{"formula": "tetragonal Ge1 S1 Sc2", "sg": "I4₁/amd", "case": "neutral S vacancy (V_S), S-rich conditions", "xc": "ML-r2SCAN+rVV10", "formation energy E_f [eV]": 4.95}
{"formula": "triclinic H1 Nb2 Re3 Se13", "sg": "P1̄", "xc": "ML-r2SCAN and r2SCAN+rVV10", "ε(0)": 12.1}